orthorhombic YAlN2 [No. 26] | ML-r2SCAN | vibrational free energy (600 K) -19 meV/atom
RbPSeS2 [Immm] | ML-r²SCAN+rVV10 | Debye temperature of the mean phonon frequency 398 K
hexagonal Gd3CuSnS7 [No. 173], temperature: 300 K | ML-r²SCAN+rVV10 | heat capacity weighted anharmonic linewidth percent of frequency 2.39
FeS6F2 [C2/m] | ML-r²SCAN+rVV10 | largest spin moment within a sphere 3.40 μB